Estimates from a network trained on simulations for possibly hypothetical materials.

With ML-r2SCAN, we obtain for palladium telluride (Pd₁₃Te₂) in C2/m a sunlight absorbed by an opaque piece of 33.4 %.